Estimates, from a fitted model

# ML-estimated high-frequency dielectric constant; ML-estimated bulk modulus [GPa]; ML-estimated band gap [eV]; ML-estimated melting temperature T_m [K]
MgTi4Cu3O12 | 6.2 203 1.76 1790
Cs3Zn2Bi3O8 | 3.87 34.0 2.94 1083
Ce3Mn3FePO13 | 4.48 134 2.08 1748
La0.81Y0.19VO4 | 4.05 107 3.39 1793
Al0.64In0.13Ga0.23O0.01N0.99 | 4.53 187 4.14 2193
SmFeS3 | 10.0 81 0.74 1478
AlSe | 6.3 30.1 2.32 1375
NaBaTaCrO7 | 3.92 59 2.36 1441
Hf2Sb2O | 15.0 68 0.27 1715
Dy2Ge2Te4Se | 17.3 43.5 0.59 1276
RbNaFeF5 | 2.07 37.1 3.63 989
Zn(CO)2 | 3.15 61 3.90 993
LiReS4 | 7.0 26.6 1.57 926
La3Y6CrI3O15 | 4.32 98 2.50 2141
InO | 5.4 93 1.75 1596
NaC3 | 3.19 38.9 3.57 1146